{"compound": "tetragonal intermetallic V5Mo4Al", "space_group": "P4/mmm", "method": "ML-r²SCAN", "reflectance (450 nm) [%]": 56}
{"compound": "trigonal K1 Sb1 Sc1 Te4 Zr2", "space_group": "P-3m1", "method": "ML-r2SCAN+rVV10", "cohesive energy [eV/atom]": 4.5}
{"compound": "orthorhombic Br4 Cl4 Pu1 Tc1", "space_group": "Pbca", "method": "ML-HSE", "estimated least direct gap [eV]": 2.0}
{"compound": "WZnSnOx glass (W:Zn:Sn = 54:25:21)", "method": "ML-r2SCAN+rVV10", "remark": "a learned potential made the glass", "mean coordination of the cations": 5.1}